Neural-network predictions for real and hypothetical materials.

Formula & Symmetry & Theory & Electron polaron binding energy [meV] \\
\hline
trigonal MnW$_{3}$Se$_{6}$S$_{2}$ & P3m1 & ML-r2SCAN+rVV10 and r2SCAN & 2 \\
scheelite-type Mo$_{2}$BiLiO$_{8}$ & I-4 & ML-r2SCAN meta-GGA & 232 \\
orthorhombic GaBeK$_{3}$Si$_{2}$O$_{8}$ & P2$_{1}$2$_{1}$2 & ML-r2SCAN meta-GGA & 169 \\
orthorhombic Cs$_{2}$SbO$_{3}$F & Pnma & ML-r2SCAN meta-GGA & 130 \\
triclinic Li$_{3}$Ra$_{4}$Ba$_{2}$C$_{3}$N$_{6}$Cl$_{9}$ & P-1 & ML-r2SCAN meta-GGA & 132 \\
monoclinic TaIrPb$_{2}$O$_{6}$ & C2/m & ML-r2SCAN meta-GGA & 67 \\
tetragonal Ca$_{4}$SbPO & I4mm & ML-r2SCAN meta-GGA & 36 \\
monoclinic Ca$_{3}$Sr$_{2}$Br$_{10}$ & Cc & ML-r2SCAN+rVV10 and r2SCAN & 73 \\